Machine-learning estimates, not calculations

[ML-predicted HSE06] zinc-blende GaSb, interstitial Cl and the Si-on-Sb substitution on neighbouring sites: binding energy (attraction positive) for Si_Sb(-1) + Cl_i(+1) → Si_Sb–Cl_i(0) = 0.64 eV
[ML-HSE06] h-BN, interstitial nitrogen beside yttrium at a boron site (remark: shallow levels aren't counted): transition level above valence band (-2/-3) = 4.73 eV
[ML-HSE06] wurtzite GaN, substitutional Mo on the Ga site and one N atom in an interstitial position side by side (remark: shallow levels aren't counted): transition level below conduction band (+3/+2) = 2.86 eV
[surrogate HSE06] wurtzite AlN, As_N-Mn_Al pair (remark: shallow levels aren't counted): +1/0 level, VBM-referenced = 1.65 eV
[estimated HSE06] θ-Al2O3, Cd_Al-Cl_i pair: energy released by the reaction Cd_Al(0) + Cl_i(+1) → Cd_Al–Cl_i(+1) = 0.86 eV
[surrogate HSE06] germanium (Ge), interstitial Li atom neighboring substitutional vanadium (remark: shallow levels aren't counted): (2+/0) transition level below the conduction band = 0.68 eV
[estimated HSE06] C (Fd-3m), Zn migration by the interstitial mechanism, diamond-cubic, charge +2: migration barrier = 1.55 eV
[surrogate HSE06] zinc-blende GaAs, Hf on Ga's site next to interstitial C: neutral-state association energy = 1.07 eV
[ML-estimated HSE06] 3C-SiC, K interstitial adjacent to a single N atom replacing Si (remark: shallow levels aren't counted): (+2/+1) level measured from the valence band maximum = 1.2 eV
[ML-predicted r2SCAN] GeO2 (P42/mnm), migration of interstitial antimony, rutile, charge +3: rate-limiting migration barrier = 1.87 eV
[estimated HSE06] hexagonal La2O3, substitutional P on the O site paired with the Se-on-O substitution at nearest-neighbour distance (remark: shallow levels aren't counted): E(+8/+7) − E_VBM = 0.43 eV
[estimated HSE06] bixbyite Y2O3, one Zr atom in place of a host Y atom in the first coordination shell of Ni on the Y sublattice (remark: shallow levels aren't counted): transition level above valence band (0/-1) = 4.28 eV